Learned estimates of DFT results for real and hypothetical materials (not first-principles results)

Within ML-r2SCAN, MoCo2B4 (Immm) is found to have an intrinsic resistivity at 300 K of 11 micro-ohm cm.
Within ML-PBEsol+SOC, La6TbAg5Sb2 (R3m, no. 160) is found to have an intrinsic resistivity at 300 K of 147 micro-ohm cm.
CaScAu4Ga2 (R-3m) was studied in ML-r2SCAN, where its intrinsic resistivity at 300 K equals 35 micro-ohm cm.
Ta3Cd2Au4 (Pmmn, no. 59) was studied in ML-r2SCAN, where its intrinsic resistivity at 300 K equals 29 micro-ohm cm.
SrHf8C2N8 (I-4m2, no. 119) was studied in ML-r2SCAN, where its intrinsic resistivity at 300 K equals 28 micro-ohm cm.
ErBeB4 (Cmmm, no. 65) was studied in ML-r2SCAN, where its intrinsic resistivity at 300 K equals 11 micro-ohm cm.
TiSnPt2 (P21/m) was studied in ML-r2SCAN, where its intrinsic resistivity at 300 K equals 42 micro-ohm cm.
Mg12FePdO13 (P-3m1, no. 164) was studied in ML-r2SCAN, where its intrinsic resistivity at 300 K equals 43 micro-ohm cm.